Estimated by a model fitted to DFT

- Pd$_4$S(110) (P-42$_1$c) deposited on NbAu$_2$(10-10) (P6/mmm): estimated r²SCAN+rVV10 ideal work of separation 5.17 J/m^2
- YPt$_2$(111) (Fd-3m) deposited on SrTiO$_3$(110) (Pm-3m): estimated r²SCAN+rVV10 (remark: this method failed a lab check: work of separation) ideal work of separation 2.07 J/m^2
- MgB$_2$(0001) (P6/mmm) deposited on TaSb$_2$(001) (C2/m): estimated r²SCAN+rVV10 ideal work of separation 4.41 J/m^2
- PbSe(110) (Fm-3m) deposited on RbTbSe$_2$(10-14) (R-3m): estimated r²SCAN+rVV10 ideal work of separation 0.51 J/m^2
- Fe₂B(101) [I4/mcm]/Tl₂PtCl₆(110) [Fm3̄m]: estimated r²SCAN+rVV10 (remark: this method failed a lab check: work of separation) ideal work of separation 1.11 J/m^2
- RbDyS$_2$(10-14) (R-3m) deposited on PbO(100) (Pbcm): estimated r²SCAN+rVV10 ideal work of separation 0.41 J/m^2
- P6/mmm TaB2(10-11) on F-43m BeS(110): estimated r²SCAN+rVV10 (remark: this method failed a lab check: work of separation) ideal work of separation 0.71 J/m^2
- Zr$_3$AlN(001) (Cmcm) deposited on CaPdF$_6$(01-12) (R-3): estimated r²SCAN+rVV10 (remark: this method failed a lab check: work of separation) ideal work of separation 6.85 J/m^2